# Output of a DFT surrogate for real and hypothetical materials

Calculations on SnMnTlBr₅ [C2/c, no. 15] with ML-hybrid DFT (HSE06) yield an estimated Eg of 3.42 eV. Calculations on NaSnO₅As [C2/c, no. 15] with an ML model of an optimally tuned hybrid with spin-orbit coupling yield an estimated Eg of 5.53 eV. With ML-hybrid DFT (HSE06), we obtain for GaAgAs₂O₇ [C2, no. 5] an estimated Eg of 2.86 eV. Calculations on C₈H₅ClN₄ [Pccm, no. 49] with ML-hybrid DFT (HSE06) yield an estimated Eg of 3.64 eV. Calculations on BiLuLaLiO₆ [P2₁, no. 4] with ML-hybrid DFT (HSE06) yield an estimated Eg of 3.72 eV. Calculations on Pu₂TlCsCl₈ [P2/m, no. 10] with ML-hybrid DFT (HSE06) yield an estimated Eg of 3.39 eV. With ML-hybrid DFT (HSE06), we obtain for Bi2TiO5 [P4mm] an estimated Eg of 2.69 eV. Calculations on Sn₂Ca₃BaK₂Cs₆P₈ [Cc, no. 9] with ML-hybrid DFT (HSE06) yield an estimated Eg of 1.83 eV.